Machine-learning estimates for materials that may not exist (not calculations)

Task: estimate the ML-r2SCAN meta-GGA result for melt-quenched amorphous Co–Zr–Mo–Si (67 at.% Co, 11 at.% Zr, 7 at.% Mo and 15 at.% Si) (remark: a learned potential made the glass).
Answer: energy of formation ΔE_f -0.10 eV per atom